Compound	Symmetry	Case	Method	Remark	Result
lanthanum indate (001) [Pnma] grown on barium calcium tungstate (112) [I4/m]	-	-	ML-r2SCAN+rVV10 with HSE06 band edges	-	valence offset (film less substrate) 0.6 eV
Ta	Im-3m	dilute Sb solute	ML-DFT-r2SCAN	-	heat of solution from its element -0.5 eV
Ca5Tm7Ni7Te13Pb	Pnma	-	ML-r2SCAN+rVV10	-	bulk modulus 65 GPa
gallium arsenide/In0.5Al0.1875Ga0.3125P (substrate: GaAs0.625Sb0.375(001))	-	-	ML-HSE06 + spin-orbit coupling	this method failed a lab check	hole barrier from the first layer into the second 0.5 eV
CsHgF3(100) [Pm-3m] grown on germanium(111) [Fd-3m]	-	-	ML-r2SCAN+rVV10 with HSE06 band edges	-	valence offset (film less substrate) -2.0 eV
YAl(BO3)2	R-3	-	ML-DFT-r2SCAN	-	static permittivity 11
MgS0.875Se0.0625Te0.0625/indium phosphide (substrate: InP(110))	-	-	ML-HSE06 + spin-orbit coupling	this method failed a lab check	hole barrier from the first layer into the second -1.1 eV
SmRh(111) [Pm-3m] covered by gadolinium titanate (100) [Fd-3m]	-	-	ML-r2SCAN+rVV10	this method failed a lab check	work of separation 2.1 J/m²
ZnAl16Sn7O32(001)	Pm	-	an ML model of the study of adsorption in HSE06+D4 (starting from r2SCAN's structures)	-	adsorption energy of F by HSE06+D4 -0.1 eV
Ca2Mg2NiO5	Ama2	-	ML-r2SCAN+U	-	hole mass 2.4 m_e
Nd4Si3S12(11-20)	R3c	-	ML-DFT-r2SCAN	-	surface energy 0.6 J/m2
LuV2Ni3O9(10-13)	P3m1	-	ML-DFT-r2SCAN	-	ionization energy 4.8 eV